At the ML-r2SCAN+rVV10 with HSE06 band edges level, zinc (0001) on lanthanum oxide (0001) shows a φBn of 2.05 eV. At the ML-r2SCAN+rVV10 with HSE06 band edges level, magnesium (0001) on yttrium fluoride (111) shows a φBn of 2.83 eV. According to ML-r2SCAN+rVV10 with HSE06 band edges, cadmium (0001) on polar orthorhombic hafnia-type hafnium oxide (210) has a φBn of 2.34 eV. At the ML-r2SCAN+rVV10 with HSE06 band edges level, cobalt (0001) on calcium oxide (110) shows a φBn of 2.04 eV. According to ML-r2SCAN+rVV10 with HSE06 band edges, gold (001) on Ca-ended calcium zirconate (010) has a φBn of 2.83 eV. According to ML-r2SCAN+rVV10 with HSE06 band edges, hafnium (0001) on Sr-ended strontium zirconate (101) has a φBn of 0.74 eV. At the ML-r2SCAN+rVV10 with HSE06 band edges level, ruthenium aluminide (110) on yttrium orthoaluminate (001) shows a φBn of 3.47 eV. According to ML-r2SCAN+rVV10 with HSE06 band edges, ruthenium (0001) on calcium tungstate (001) has a φBn of 1.46 eV. According to ML-r2SCAN+rVV10 with HSE06 band edges, gold (111) on magnesium fluoride (100) has a φBn of 3.25 eV. At the ML-r2SCAN+rVV10 with HSE06 band edges level, molybdenum (110) on yttrium phosphate (100) shows a φBn of 3.29 eV. According to ML-r2SCAN+rVV10 with HSE06 band edges, lead (111) on indium tantalate (010) has a φBn of 1.93 eV. According to ML-r2SCAN+rVV10 with HSE06 band edges, indium (101) on scandium disilicate (111) has a φBn of 1.91 eV. At the ML-r2SCAN+rVV10 with HSE06 band edges level, indium (101) on zinc metatitanate (0001) shows a φBn of 1.57 eV. According to ML-r2SCAN+rVV10 with HSE06 band edges, silver (001) on TiO2-ended strontium titanate (001) has a φBn of 0.20 eV. At the ML-r2SCAN+rVV10 with HSE06 band edges level, Ru(0001) on LaAlO3(11−20) (rhombohedral perovskite structure) shows a φBn of 1.77 eV. According to ML-r2SCAN+rVV10 with HSE06 band edges, platinum (111) on YLF (101) has a φBn of 5.36 eV.